Crystal	Symmetry	Method	Estimated smallest direct gap [eV]
MgCa6O7	R3	ML-DFT-HSE06	5.75
Rb₆CaCr₃Cd₂Cl₁₈	Cc, no. 9	ML-r2SCAN+U+rVV10	0.95
Y₇Nb₃W₄O₃₀	P1̄, no. 2	ML-DFT-HSE06	4.58
CrPO3	Pnma	ML-DFT-HSE06	2.37
TiBe3Si2N2O6	R3	ML-DFT-r2SCAN	3.18
MnIn₂IO₈	Cmmm, no. 65	ML-DFT-HSE06	2.49
YHfF7	P21	ML-DFT-HSE06	9.17
Cs₄RuO₄	C2/m, no. 12	ML-r2SCAN+rVV10	0.78
Ra₃Te₃Ru₅O₂₃	P4̄, no. 81	ML-DFT-r2SCAN	0.61
TlFeCl4	P21/m	ML-r2SCAN+U	2.38
NaTlZrF₆	P3̄1c, no. 163	ML-r2SCAN+rVV10	5.78
NaRaIrH₆	F4̄3m, no. 216	ML-DFT-r2SCAN	3.56
C₁₀H₁₀Br₂P₂	C2/c, no. 15	ML-r2SCAN+rVV10	3.17
BeSiO3	C222	ML-GW (G0W0 from r2SCAN)	9.47
CuInF₅	Pnna, no. 52	ML-DFT-r2SCAN	1.73
Ca(HF2)F4	P-1	ML-r2SCAN+rVV10	1.83